Learned estimates of DFT results for known or invented materials (not calculations):

With ML-r²SCAN shifted to the HSE06 gap, we obtain for Ba2Li2Ga6SiN9 (space group Pc) a refractive index at long wavelengths of 2.30.
With ML-r²SCAN shifted to the HSE06 gap, we obtain for RbNa3(NO3)4 (space group P212121) a refractive index at long wavelengths of 1.562.
With ML-r²SCAN+rVV10 shifted to the HSE06 gap, we obtain for BaGeO₆S (space group P1̄, #2) a refractive index at long wavelengths of 1.70.
With ML-r²SCAN shifted to the HSE06 gap, we obtain for NaHf2N3 (space group Cmcm) a refractive index at long wavelengths of 2.49.
Calculations on As₆Cs₃K₆P₂Rb₉ (space group P3m1, #156) with ML-r²SCAN+rVV10 shifted to the HSE06 gap yield a refractive index at long wavelengths of 2.48.
With ML-r²SCAN shifted to the HSE06 gap, we obtain for As₂Fr₃LuO₈ (space group P1̄, #2) a refractive index at long wavelengths of 1.74.
With ML-r²SCAN shifted to the HSE06 gap, we obtain for F₁₂K₂Na₂NpPa (space group P312, #149) a refractive index at long wavelengths of 1.479.
With ML-r²SCAN+rVV10 shifted to the HSE06 gap, we obtain for BC₃PSi₃ (space group R3m, #160) a refractive index at long wavelengths of 2.73.
Calculations on Cd₂Cs₂Li₂O₃Po (space group P1̄, #2) with ML-r²SCAN+rVV10 shifted to the HSE06 gap yield a refractive index at long wavelengths of 2.16.
Calculations on beta-C₂CdO₄ with ML-r²SCAN+U shifted to the HSE06 gap yield a refractive index at long wavelengths of 1.73.
Calculations on AlN₁₆Nb₃Sr₁₅ (space group Amm2, #38) with ML-r²SCAN shifted to the HSE06 gap yield a refractive index at long wavelengths of 2.28.
Calculations on RuS₃Ti (space group Pm, #6) with ML-r²SCAN+rVV10 shifted to the HSE06 gap yield a refractive index at long wavelengths of 4.19.
Calculations on Ag₃PS₃ (space group C2/c, #15) with ML-r²SCAN shifted to the HSE06 gap yield a refractive index at long wavelengths of 2.60.
Calculations on Ba₄Mn₂O₁₅RuSr₂ (space group P2₁/c, #14) with ML-r²SCAN shifted to the HSE06 gap yield a refractive index at long wavelengths of 2.32.
Calculations on O₆SrTeZr (space group P3̄1c, #163) with ML-r²SCAN shifted to the HSE06 gap yield a refractive index at long wavelengths of 1.82.
With ML-r²SCAN shifted to the HSE06 gap+SOC, we obtain for CdI₂ (space group P6₃mc, #186) a refractive index at long wavelengths of 2.25.
Calculations on C₂H₈GeNO₃ (space group P2₁, #4) with ML-r²SCAN+rVV10 shifted to the HSE06 gap yield a refractive index at long wavelengths of 1.61.
Calculations on O₇P₂Sb (space group Pna2₁, #33) with ML-r²SCAN shifted to the HSE06 gap yield a refractive index at long wavelengths of 1.70.
Calculations on B₂Na₂O₉Ta₂ (space group P1̄, #2) with ML-r²SCAN shifted to the HSE06 gap yield a refractive index at long wavelengths of 1.84.
With ML-r²SCAN shifted to the HSE06 gap, we obtain for Cd₂OS (space group Cm, #8) a refractive index at long wavelengths of 2.37.
With ML-r²SCAN+rVV10 shifted to the HSE06 gap, we obtain for F₁₈H₁₃NO₄ (space group P1̄, #2) a refractive index at long wavelengths of 1.391.
Calculations on ClFeHO (space group C2/m, #12) with ML-r²SCAN+U+rVV10 shifted to the HSE06 gap yield a refractive index at long wavelengths of 1.79.
Calculations on In3Ga27Sn2O48 (space group P1) with ML-r²SCAN shifted to the HSE06 gap yield a refractive index at long wavelengths of 1.95.
Calculations on Cl₆Pb₂Pt₇ (space group Pmn2₁, #31) with ML-r²SCAN+rVV10 shifted to the HSE06 gap yield a refractive index at long wavelengths of 3.17.
With ML-r²SCAN+rVV10 shifted to the HSE06 gap, we obtain for Ge₁₂H₁₂NO₂P (space group P2₁, #4) a refractive index at long wavelengths of 2.46.
Calculations on Se₄Te₂W₃ (space group Cm, #8) with ML-r²SCAN shifted to the HSE06 gap+SOC yield a refractive index at long wavelengths of 3.60.
Calculations on CrS₃V (space group P3m1, #156) with ML-r²SCAN shifted to the HSE06 gap yield a refractive index at long wavelengths of 3.45.
Calculations on AgGdO₂ (space group R3̄m, #166) with ML-r²SCAN shifted to the HSE06 gap yield a refractive index at long wavelengths of 2.10.
Calculations on CuGaSe₄Zn₂ (space group P1̄, #2) with ML-r²SCAN shifted to the HSE06 gap yield a refractive index at long wavelengths of 2.62.
Calculations on AlIO₆Zn (space group P3̄1c, #163) with ML-r²SCAN shifted to the HSE06 gap yield a refractive index at long wavelengths of 1.90.
With ML-r²SCAN+rVV10 shifted to the HSE06 gap, we obtain for Ca₅OSSb₂ (space group P2, #3) a refractive index at long wavelengths of 2.68.
Calculations on AlBeGaTe₄ (space group Pbam, #55) with ML-r²SCAN shifted to the HSE06 gap+SOC yield a refractive index at long wavelengths of 2.86.